Neural-network predictions for possibly hypothetical materials (not simulated directly):

Formula & Theory & Remark & Cation coordination number (mean) \\
\hline
glassy Ta$_{0.61}$La$_{0.2}$Si$_{0.19}$O$_{2.205}$ & ML-r2SCAN+rVV10 & a learned potential made the glass & 5.7 \\
glassy Sn$_{0.27}$Zn$_{0.26}$Ta$_{0.27}$Ga$_{0.2}$O$_{1.775}$ & ML-r2SCAN+rVV10 & a learned potential made the glass & 5.2 \\
glassy La$_{0.38}$Ti$_{0.31}$Nb$_{0.31}$O$_{1.965}$ & ML-r2SCAN+rVV10 & a learned potential made the glass & 6.4 \\
glassy Si$_{0.98}$B$_{0.02}$O$_{x}$N$_{y}$ (N/(N+O) = 0.23) & ML-r2SCAN+rVV10 & a learned potential made the glass & 4.0 \\
amorphous Al63Ni37 oxide & ML-r2SCAN+rVV10 & a learned potential made the glass & 4.6 \\
glassy Si$_{0.49}$Y$_{0.4}$B$_{0.11}$O$_{1.745}$ & ML-r2SCAN+rVV10 & a learned potential made the glass & 4.9 \\
amorphous Hf60Si31Al9 oxide & ML-r2SCAN+rVV10 & a learned potential made the glass & 5.4 \\
amorphous B51Sb23Ge21Zn5 oxide & ML-r2SCAN+rVV10 & a learned potential made the glass & 3.8 \\
glassy Si$_{0.5}$Ba$_{0.43}$Zr$_{0.07}$O$_{x}$N$_{y}$ (N/(N+O) = 0.31) & ML-r2SCAN+rVV10 & a learned potential made the glass & 5.5 \\
amorphous Zr61Al25Hf14 oxide & ML-r2SCAN+rVV10 & a learned potential made the glass & 6.1 \\
glassy In$_{0.87}$Sn$_{0.08}$Ge$_{0.05}$O$_{1.565}$ & ML-r2SCAN+rVV10 & a learned potential made the glass & 5.6 \\
glassy Nb$_{0.88}$Sn$_{0.12}$O$_{2.44}$ & ML-r2SCAN+rVV10 & a learned potential made the glass & 5.6 \\
glassy Te$_{0.59}$Nb$_{0.26}$Pb$_{0.15}$O$_{1.98}$ & ML-r2SCAN+rVV10 & a learned potential made the glass & 4.8 \\
glassy Zn$_{0.53}$Si$_{0.37}$Zr$_{0.1}$O$_{1.47}$ & ML-r2SCAN+rVV10 & a learned potential made the glass & 4.3 \\
glassy Si$_{0.59}$La$_{0.41}$O$_{x}$N$_{y}$ (N/(N+O) = 0.3) & ML-r2SCAN+rVV10 & a learned potential made the glass & 5.3 \\
glassy Al$_{0.67}$Si$_{0.23}$Sc$_{0.1}$O$_{x}$N$_{y}$ (N/(N+O) = 0.51) & ML-r2SCAN+rVV10 & a learned potential made the glass & 4.3 \\
glassy Zr$_{0.92}$La$_{0.08}$O$_{x}$N$_{y}$ (N/(N+O) = 0.38) & ML-r2SCAN+rVV10 & a learned potential made the glass & 6.1 \\
glassy Si$_{0.45}$B$_{0.3}$P$_{0.25}$O$_{1.975}$ & ML-r2SCAN+rVV10 & a learned potential made the glass & 3.8 \\
amorphous Fe51Ti25La24 oxide & ML-r2SCAN+rVV10 & a learned potential made the glass & 5.7 \\
amorphous Zn76Al12Sn12 oxide & ML-r2SCAN+rVV10 & a learned potential made the glass & 4.4 \\
amorphous 81TiO2·19Al2O3 & ML-r2SCAN+rVV10 & a learned potential made the glass & 5.3 \\
amorphous Si78Zr22 oxynitride with 78% N & ML-r2SCAN+rVV10 & a learned potential made the glass & 4.4 \\
glassy Hf$_{0.54}$Zr$_{0.26}$Si$_{0.2}$O$_{2}$ & ML-r2SCAN+rVV10 & a learned potential made the glass & 5.9 \\
amorphous Hf65Sc30Zr5 oxynitride with 6% N & ML-r2SCAN+rVV10 & a learned potential made the glass & 6.2 \\
glassy Al$_{0.72}$Si$_{0.18}$Zr$_{0.1}$O$_{1.64}$ & ML-r2SCAN+rVV10 & a learned potential made the glass & 4.7 \\
glassy Si$_{0.5}$Al$_{0.44}$Zr$_{0.06}$O$_{x}$N$_{y}$ (N/(N+O) = 0.32) & ML-r2SCAN+rVV10 & a learned potential made the glass & 4.3 \\
glassy Si$_{0.48}$Ca$_{0.4}$La$_{0.12}$O$_{1.54}$ & ML-r2SCAN+rVV10 & a learned potential made the glass & 5.3 \\
amorphous Bi44Zr38Nb18 oxide & ML-r2SCAN+rVV10 & a learned potential made the glass & 5.9 \\
amorphous 62.7Na2O·30.5MgO·6.8Y2O3 & ML-r2SCAN+rVV10 & a learned potential made the glass & 4.7 \\
glassy Hf$_{0.96}$La$_{0.04}$O$_{1.98}$ & ML-r2SCAN+rVV10 & a learned potential made the glass & 6.5 \\
glassy Si$_{0.66}$Al$_{0.25}$Y$_{0.09}$O$_{1.83}$ & ML-r2SCAN+rVV10 & a learned potential made the glass & 4.2 \\
amorphous Hf61Co26Mg8Si5 oxynitride with 11% N & ML-r2SCAN+rVV10 & a learned potential made the glass & 5.6 \\